| crystal | method | remark | electron barrier [eV] |
|---|---|---|---|
| I4_1md NbP (001) contact to P2_1/m Zn3Mo2O9 (001) | ML-r²SCAN+rVV10 with HSE06 band edges | this method failed a lab check | 1.15 |
| P6_3/mmc Er (10-11) contact to R-3m KPrO2 (0001) | ML-r²SCAN+rVV10 with HSE06 band edges | this method failed a lab check; 4f levels left out | 4.29 |
| P6_3/mmc Nb4AlC3 (0001) contact to Fm-3m BaS (100), coincidence cell 2 | ML-r²SCAN+rVV10 with HSE06 band edges | this method failed a lab check | 0.06 |
| Fd-3m HfMo2 (100) contact to I-4 ZnIn2Te4 (100) | ML-r²SCAN+rVV10 with HSE06 band edges | this method failed a lab check | 0.77 |
| Fm-3m Rh2P (111) contact to P2_1/m PbTi3O7 (001) | ML-r²SCAN+rVV10 with HSE06 band edges | this method failed a lab check | 1.12 |
| Fm-3m Ag (111) contact to Pnma SnSe (100) | ML-r²SCAN+rVV10 with HSE06 band edges | this method failed a lab check | 0.24 |
| I4/mcm Mo5Si3 (110) contact to P-3m1 SrZn2P2 (0001) | ML-r²SCAN+rVV10 with HSE06 band edges | this method failed a lab check | 0.61 |
| Fm-3m Fe3Al (110) contact to Pnna SnWO4 (010) | ML-r²SCAN+rVV10 with HSE06 band edges | this method failed a lab check | 0.21 |
| I4/mcm Fe2B(101) on Pnma SrV2O6(100) | ML-r²SCAN+rVV10 with HSE06 band edges | this method failed a lab check | 0.54 |
| Fm-3m Ni(111) on F-43m GaSb(110) | ML-r²SCAN+rVV10 with HSE06 band edges | this method failed a lab check | 0.32 |
| Fm-3m Th (100) contact to F-43m BeTe (110) | ML-r²SCAN+rVV10 with HSE06 band edges | this method failed a lab check | 1.04 |
| P63/mmc Ti3AlC2(0001) on P63mc AlN(11-20), fit 3 | ML-r²SCAN+rVV10 with HSE06 band edges | this method failed a lab check | 2.18 |
| Fm-3m CoSi2 (110) contact to Fm-3m Be2C (111) | ML-r²SCAN+rVV10 with HSE06 band edges | this method failed a lab check | 1.53 |
| I4_1md TaP (101) contact to P6_3/mmc MoTe2 (0001) | ML-r²SCAN+rVV10 with HSE06 band edges | this method failed a lab check | 0.39 |
| Fd-3m PrMg2 (111) contact to I-42d CuGaS2 (103) | ML-r²SCAN+rVV10 with HSE06 band edges | this method failed a lab check; 4f levels left out | 0.85 |
| Pm-3m HfRu (110) contact to F-43m GaSb (110) | ML-r²SCAN+rVV10 with HSE06 band edges | this method failed a lab check | 0.27 |
| Pm-3m LaZn (111) contact to Pna2_1 CdP2 (110) | ML-r²SCAN+rVV10 with HSE06 band edges | this method failed a lab check | 0.76 |
| Pnma NiSi(111) on Cmcm CaSO4(010) | ML-r²SCAN+rVV10 with HSE06 band edges | this method failed a lab check | 3.59 |
| Pbam Ru5Si3(010) on Fm-3m CdF2(111) | ML-r²SCAN+rVV10 with HSE06 band edges | this method failed a lab check | 0.38 |
| Im-3m Nb (110) contact to Fd-3m C (110), coincidence cell 4 | ML-r²SCAN+rVV10 with HSE06 band edges | this method failed a lab check | 4.36 |
| I4_1md TaP (001) contact to P-31m SrSb2O6 (10-11) | ML-r²SCAN+rVV10 with HSE06 band edges | this method failed a lab check | 0.41 |
| Fm-3m Cu (111) contact to R3m InGaZnO4 (11-20) | ML-r²SCAN+rVV10 with HSE06 band edges | this method failed a lab check | 0.38 |
| P6_3/mmc Cd (0001) contact to Pnma Tl2BeF4 (001) | ML-r²SCAN+rVV10 with HSE06 band edges | this method failed a lab check | 1.78 |
| P6_3/mcm Ta5N6 (0001) contact to F-43m BP (110) | ML-r²SCAN+rVV10 with HSE06 band edges | this method failed a lab check | 1.20 |